## glassy Sb–Te–S (37 at.% Sb, 23 at.% Te and 40 at.% S)
ML-r²SCAN+D3 results
remark: a learned potential made the glass
formation energy: -0.13 eV/atom

## amorphous Si59Sr28La13 oxide
ML-r²SCAN results
remark: a learned potential made the glass
formation energy: -3.18 eV/atom